Task: estimate the ML-r2SCAN meta-GGA result for Zn₃Ir₂PtIn₃ [P6̄2m, no. 189].
Answer: ε2 at 5 eV excluding the intraband (Drude) term 8.7

Task: estimate the ML-r2SCAN with HSE06 band edges result for C on As's site in Ba3(BO3)As [P63/mmc] (in the growth that favours it most) (remark: further charges may be stable).
Answer: formation energy in the +1 charge state with the Fermi level at the valence band maximum 2.46 eV

Q: What does ML-r2SCAN+rVV10 give for a body-centered tetragonal In (110)/antifluorite Ir₂P (110) stack?
A: The shortest film–substrate distance is 2.68 Å.

Task: estimate the ML-r2SCAN+U+rVV10 result for Rb₆Gd₂YTl₃Br₁₈ [P1̄, no. 2].
Answer: atomic volume 37.3 Å3/atom

Task: estimate the ML-r2SCAN+U result for CoAl₄Bi₂O₁₀ [P2₁/c, no. 14] (at T = 300 K).
Answer: lattice thermal conductivity along the c axis 4.5 W/m-K

Q: What does ML-r2SCAN meta-GGA give for LiLaO2 [I41/amd]?
A: The spacing of the two lowest CBs is 0.35 eV.

Q: What does ML-r2SCAN meta-GGA give for Hf₄SnIn₃ [P4/mmm, no. 123]?
A: The real relative permittivity (n² − k²) at 633 nm is 3.9.

Q: What does ML-r2SCAN meta-GGA give for Sr₃Au₄In₄ [Immm, no. 71]?
A: The smallest eigenvalue of the unscreened plasma frequency tensor is 3.54 eV.

Task: estimate the ML-r2SCAN meta-GGA result for Mg₃Cu₃Cl₄F₈ [Pbcm, no. 57].
Answer: atomic volume 14.9 Å3/atom

Task: estimate the ML-r2SCAN+rVV10 result for elpasolite Cs₂LiEuCl₆.
Answer: estimated direct gap Eg^dir 0.39 eV

Q: What does ML-r2SCAN meta-GGA give for Hf₇Zr₁₆Ga₈Pd [Pmc2₁, no. 26]?
A: The single-crystal elastic constant C12 is 85 GPa.

Q: What does ML-r2SCAN+rVV10 give for Ag2MnSe3Sn [P21/c]?
A: The highest magnetic moment on any atom is 4.3 μ_B.